Approximate values from a learned model for possibly hypothetical materials

We ran ML-DFT (r2SCAN) on cubic Ge1 Rh2 Ti1 (No. 225) and found that its elastic stiffness constant C$_{11}$ is 217 GPa.

When Ta2Fe4AlSi (P4/mmm) is calculated with ML-DFT (r2SCAN), the elastic stiffness constant C$_{11}$ is 395 GPa.

We ran ML-DFT (r2SCAN) on ZrCoPtSi2 (I-4m2) and found that its elastic stiffness constant C$_{11}$ is 290 GPa.

When orthorhombic Rh1 Sn1 Te10 Th3 Tl6 (No. 45) is calculated with ML-DFT (r2SCAN), the elastic stiffness constant C$_{11}$ is 62 GPa.

We ran ML-r2SCAN+U on AlF3 (Pnma) and found that its elastic stiffness constant C$_{11}$ is 120 GPa.

We ran ML-DFT (r2SCAN) on tetragonal Ag1 C1 Ir1 La2 (No. 123) and found that its elastic stiffness constant C$_{11}$ is 173 GPa.

When hexagonal B6 Sc2 Y1 (No. 191) is calculated with ML-DFT (r2SCAN), the elastic stiffness constant C$_{11}$ is 477 GPa.

We ran ML-DFT (r2SCAN) on hexagonal Cd1 Ce3 S7 Y1 (No. 173) and found that its elastic stiffness constant C$_{11}$ is 102 GPa.

We ran ML-DFT (r2SCAN) on tetragonal Sn5 Sr5 Zn2 (No. 140) and found that its elastic stiffness constant C$_{11}$ is 69 GPa.

We ran ML-DFT (r2SCAN) on Sr4Mg3Ag (P4/mmm) and found that its elastic stiffness constant C$_{11}$ is 33 GPa.

We ran ML-r2SCAN+U on Zr2Ti3Ru3O16 (P21/c) and found that its elastic stiffness constant C$_{11}$ is 354 GPa.

We ran ML-DFT (r2SCAN) on tetragonal Ga4 La2 V3 Zn1 (No. 115) and found that its elastic stiffness constant C$_{11}$ is 138 GPa.

We ran ML-r2SCAN+rVV10 on orthorhombic Ba1 Ca1 Mg1 Sb2 (No. 36) and found that its elastic stiffness constant C$_{11}$ is 84 GPa.

When monoclinic Ag2 Co1 La8 (No. 12) is calculated with ML-DFT (r2SCAN), the elastic stiffness constant C$_{11}$ is 47 GPa.

When SrCo2SnAs (I4mm) is calculated with ML-DFT (r2SCAN), the elastic stiffness constant C$_{11}$ is 139 GPa.

We ran ML-DFT (r2SCAN) on MnAg4S8 (P63/mmc) and found that its elastic stiffness constant C$_{11}$ is 82 GPa.

We ran ML-DFT (r2SCAN) on hexagonal Al2 Ga1 Pd6 (No. 189) and found that its elastic stiffness constant C$_{11}$ is 218 GPa.

When triclinic In1 Mo4 O15 Sr5 (No. 1) is calculated with ML-r2SCAN+U, the elastic stiffness constant C$_{11}$ is 276 GPa.

When monoclinic Ag3 Ga4 Sr2 Zn1 (No. 12) is calculated with ML-DFT (r2SCAN), the elastic stiffness constant C$_{11}$ is 97 GPa.

We ran ML-DFT (r2SCAN) on tetragonal ordered PdGa$_{0.75}$Al$_{0.25}$ (No. 123) and found that its elastic stiffness constant C$_{11}$ is 208 GPa.

When hexagonal C3 Ti4 Zn1 (No. 194) is calculated with ML-DFT (r2SCAN), the elastic stiffness constant C$_{11}$ is 405 GPa.

We ran ML-r2SCAN+rVV10 and r2SCAN on orthorhombic Ba1 Mg1 P1 Sb1 Sr1 (No. 31) and found that its elastic stiffness constant C$_{11}$ is 79 GPa.

We ran ML-DFT (r2SCAN) on cubic Cu2 Ga7 La1 Y2 (No. 216) and found that its elastic stiffness constant C$_{11}$ is 147 GPa.

We ran ML-DFT (r2SCAN) on monoclinic La1 P1 Rh2 Te1 (No. 10) and found that its elastic stiffness constant C$_{11}$ is 174 GPa.